Estimated by a model fitted to DFT

* indium monophosphide, Ga_P–v_In: ML-HSE06 complex binding energy (positive if bound) for Fermi energy at the conduction band edge 0.59 eV
* 2H-WS2 (P63/mmc), Si on S's site next to interstitial O: estimated HSE06 (remark: shallow levels aren't counted) (0/1-) charge transition level above the VBM 1.09 eV
* alpha-Al2O3 (R-3c), Cd on Al's site next to interstitial O: surrogate HSE06 complex binding energy (positive if bound) for neutral pair from neutral constituents 1.15 eV
* α-quartz germanium oxide, diffusion of interstitial H, q=-1: ML-HSE06 migration barrier 0.56 eV
* bixbyite indium sesquioxide, Cu_In–Zn_In: ML-estimated HSE06 (remark: shallow levels aren't counted) (0/1-) charge transition level above the VBM 1.22 eV
* monoclinic gallia, C_O–Mo_Ga: surrogate HSE06 complex binding energy (positive if bound) for neutral pair from neutral constituents 0.9 eV
* ferroelectric orthorhombic hafnium dioxide, Br_O–K_Hf: ML-predicted HSE06 complex binding energy (positive if bound) for Br_O[1+] + K_Hf[1+] -> (Br_O-K_Hf)[2+] 1.24 eV
* elemental silicon, substitutional Ge complexed with vanadium in an interstitial position: ML-predicted HSE06 complex binding energy (positive if bound) for Ge_Si[0] + vanadium_i[0] -> (Ge_Si-vanadium_i)[0] 0.03 eV
* aluminium arsenide, Ta_Al–Te_As: estimated HSE06 (remark: shallow levels aren't counted) (3+/2+) charge transition level below the CBM 1.75 eV
* magnesium monoxide, Sr_Mg–C_i: ML-estimated HSE06 (remark: shallow levels aren't counted) (4+/2+) charge transition level above the VBM 1.45 eV
* diamond-cubic Ge (Fd-3m), C on Ge's site next to Sb on Ge's site: surrogate HSE06 complex binding energy (positive if bound) for C_Ge[0] + Sb_Ge[1+] + 2 e⁻ -> (C_Ge-Sb_Ge)[1-] 0.13 eV
* monoclinic indium gallium zinc oxide (P2/m, monoclinic), Fe_Zn–S_O, atomically ordered alloy: ML-predicted HSE06 complex binding energy (positive if bound) for neutral pair from neutral constituents 0.18 eV
* cubic yttrium(III) oxide, Be_Y–H_i: ML-HSE06 complex binding energy (positive if bound) for Be_Y[1+] + H_i[1+] -> (Be_Y-H_i)[2+] 0.75 eV
* HfSiO4 (I41/amd), Fe on Hf's site next to Zr on Si's site: ML-predicted HSE06 complex binding energy (positive if bound) for Fe_Hf[0] + Zr_Si[0] -> (Fe_Hf-Zr_Si)[0] 0.54 eV
* quartz (silicon(IV) oxide) (P3221, trigonal), Mg_Si–Zn_Si: ML-HSE06 complex binding energy (positive if bound) for Mg_Si[1-] + Zn_Si[1-] -> (Mg_Si-Zn_Si)[2-] 0.9 eV
* gallium monophosphide, O_P–Cu_i: ML-predicted HSE06 (remark: shallow levels aren't counted) (2+/0) charge transition level above the VBM 0.75 eV
* monoclinic ordered Hf0.5Zr0.5O2 (Pc, monoclinic), Cd_Hf–H_i, atomically ordered alloy: ML-predicted HSE06 (remark: shallow levels aren't counted) (2+/1+) charge transition level above the VBM 0.38 eV
* 2H-molybdenum(IV) sulfide, N_S–Sc_Mo: surrogate HSE06 (remark: shallow levels aren't counted) (1-/2-) charge transition level above the VBM 0.72 eV
* alpha-tin(II) oxide, Si_Sn–Cu_i: estimated HSE06 complex binding energy (positive if bound) for Si_Sn[0] + Cu_i[1+] -> (Si_Sn-Cu_i)[1+] 0.31 eV
* zinc monoxide, Ge_Zn–Sn_Zn: surrogate HSE06 (remark: shallow levels aren't counted) (4+/2+) charge transition level above the VBM 1.4 eV
* cuprite dicopper oxide, C_Cu–v_Cu: ML-HSE06 (remark: shallow levels aren't counted) (1+/0) charge transition level above the VBM 0.04 eV
* gallium mononitride, diffusion of interstitial W, q=+1: ML-HSE06 migration barrier 1.25 eV
* C (Fd-3m), Ga on C's site next to P on C's site: ML-predicted HSE06 (remark: shallow levels aren't counted) (1+/0) charge transition level above the VBM 0.59 eV
* SiC (F-43m), Fe migration by the interstitial mechanism, 3C, charge +3: estimated HSE06 migration barrier 3.1 eV